We used a machine-learned model to estimate what the named method would give for every value below; these are not calculations or measurements. Some random noise has been added.

The surrogate HSE06 value of the pair binding energy for the nearest-neighbour pair of the B monovacancy and one Mn atom in place of a host B atom in cubic BN (remark: all defects neutral) is 2.3 eV.
For a system consisting of the Br-on-S substitution as a nearest neighbour of a vacancy left by a missing S atom in monolayer WS2, the surrogate HSE06 neutral complex binding energy is about 1.2 eV.
The neutral-pair binding energy obtained with surrogate HSE06 for an interstitial Nb atom paired with one Sc atom in place of a host Sn atom at nearest-neighbour distance in SnO is 0.51 eV.
In surrogate HSE06, the binding energy associated with a pair of adjacent defects in ZrO2 (P21/c) comprising the Nb-on-Zr substitution and the B_i defect (remark: all defects neutral) is -0.3 eV.
Here the defect binding energy (pair and separate parts all uncharged, positive means bound) for the 1NN complex of the H_i defect with a single Mn atom replacing Al in AlAs is given by surrogate HSE06 as 1.2 eV.
Note that the surrogate HSE06 pairwise binding energy for substitutional Br on the Sb site and the Cr interstitial in adjacent positions in the zinc-blende GaSb lattice (remark: all defects neutral) is 0.9 eV.
